* a-As$_{0.36}$Ge$_{0.3}$Te$_{0.26}$Sb$_{0.08}$: ML-r2SCAN+rVV10 (remark: a learned potential made the glass) formation energy 0.09 eV per atom
* interface of GaAs$_{1-x}$Sb$_x$ (x = 0.75) with In$_{0.875}$Ga$_{0.125}$As$_{0.125}$P$_{0.875}$ on a (001) InP substrate: ML-HSE06 with spin–orbit coupling (remark: this method failed a lab check) valence band step from In$_{0.875}$Ga$_{0.125}$As$_{0.125}$P$_{0.875}$ to GaAs$_{0.25}$Sb$_{0.75}$ 0.97 eV
* tetragonal Al$_5$LiSe$_8$ (space group P-42m), antisite Al on the Se sublattice (AlSe): ML-HSE06 (remark: further charges may be stable) (+/0) thermodynamic transition level above the valence band edge 1.79 eV
* amorphous zirconium magnesium hafnium oxynitride (Zr$_{0.39}$Mg$_{0.35}$Hf$_{0.26}$O$_{1.483}$N$_{0.112}$): ML-r2SCAN+rVV10 (remark: a learned potential made the glass) Young's modulus E 139 GPa
* Ni3Au2Pt3 (space group Pmmm): ML-r2SCAN E$_{form}$ 0.00 eV per atom
* interface between MgCu$_2$ and InP (110): ML-r2SCAN with HSE06 band edges (remark: this method failed a lab check) n-type Schottky barrier height 0.22 eV
* cubic BeMg$_3$S$_4$ (space group P-43m), vacancy on the Mg sublattice (VMg), growth conditions giving the lowest defect formation energy: ML-r2SCAN with HSE06 band edges (remark: further charges may be stable) formation energy ΔE$_f$ with the Fermi level at the center of the bandgap 1.58 eV
* monoclinic CSi$_7$Y$_{24}$ (space group Pm): ML-r2SCAN predicted E$_{gap}$ 0.00 eV
* monoclinic Ag$_2$AlCuO$_4$ (space group P2/m): ML-HSE06 (remark: without LO-TO splitting) highest Γ-point phonon frequency 698 cm⁻¹
* monoclinic AsIrLa$_3$P$_3$ (space group C2/m): ML-r2SCAN free-carrier plasma frequency 1.93 eV
* Ti4CoN2 (space group I4/mmm): ML-r2SCAN G 120 GPa
* tetragonal F$_2$HgO$_2$Sr$_2$ (space group I4/mmm): ML-r2SCAN (remark: without LO-TO splitting) highest Γ-point phonon frequency 474 cm⁻¹
* monoclinic Mg$_4$O$_5$Sr (space group C2/m), N substitutional on O (NO): ML-HSE06 (remark: further charges may be stable) (+/0) thermodynamic transition level above the valence band edge 1.03 eV
* hexagonal AcBiO$_6$Zr (space group P6$_3$): ML-r2SCAN electron effective mass 0.69 m_e
* SrGe2O5 (space group P-1), (001) surface: ML-r2SCAN IP 5.87 eV
* monoclinic Ge$_3$IN$_{13}$Sn$_3$Sr$_8$ (space group C2), Ti substitutional on Ge (TiGe): ML-r2SCAN with HSE06 band edges (remark: further charges may be stable) (0/-) thermodynamic transition level above the valence band edge 2.94 eV
* a-Si$_{0.58}$Se$_{0.42}$: ML-r2SCAN with HSE06's shift (remark: a learned potential made the glass; this method failed a lab check) predicted E$_{Tauc}$ 1.79 eV
* monoclinic FH$_6$O$_6$P$_4$Tb (space group C2/m): ML-HSE06 high-frequency dielectric constant 2.57
* orthorhombic FeGe$_2$S$_8$ (space group Cmce), (001) face, from the bulk band edges: ML-r2SCAN+rVV10 IP 5.57 eV
* rock-salt NbN (100) on cubic CuCl (100), coincidence cell 2: ML-r2SCAN+rVV10 (remark: this method failed a lab check) interfacial work of separation 1.03 J/m²
* trigonal BaBiCrO$_6$ (space group P312): ML-r2SCAN effective mass (holes) 7.2 m_e
* interface between C$_{49}$-TiSi$_2$ and AlN (10-10): ML-r2SCAN with HSE06 band edges (remark: this method failed a lab check) n-type Schottky barrier height 2.31 eV
* monoclinic BrLiO$_3$ (space group P2$_1$), (11-1) face: ML-r2SCAN+rVV10 IP 7.36 eV
* Fd-3m ScNi2(111) on I4/mmm BaO2(110), fit 4: ML-r2SCAN+rVV10 with HSE06 band edges (remark: this method failed a lab check) n-type Schottky barrier height 0.49 eV
* a-Al$_{0.58}$Si$_{0.32}$Y$_{0.1}$O$_x$: ML-r2SCAN (remark: a learned potential made the glass) formation energy -3.13 eV per atom
* interface between V$_2$Ga$_5$ and diamond (111): ML-r2SCAN with HSE06 band edges (remark: this method failed a lab check) n-type Schottky barrier height 4.12 eV
* triclinic AgBr$_6$Cs$_2$Eu (space group P-1): ML-HSE06 predicted E$_{gap}$ 0.81 eV
* orthorhombic AgMgOs$_2$ (space group Cmmm), (130) face: ML-r2SCAN work function Φ 4.23 eV
* amorphous gallium indium tin oxide (In/(Ga+In+Sn) = 0.4, Sn/(Ga+In+Sn) = 0.2): ML-r2SCAN (remark: a learned potential made the glass) static relative permittivity 14.2
* amorphous Si60Y20Al20 oxynitride with 24% N: ML-r2SCAN (remark: a learned potential made the glass) formation energy -2.63 eV per atom
* interface between Ca$_2$In and F-terminated diamond (001): ML-r2SCAN with HSE06 band edges (remark: this method failed a lab check) n-type Schottky barrier height 0.46 eV
* tetragonal BaS$_2$Se (space group P-42$_1$m), at T = 300 K: ML-r2SCAN+rVV10 isotopically pure lattice thermal conductivity 1.97 W/(m·K)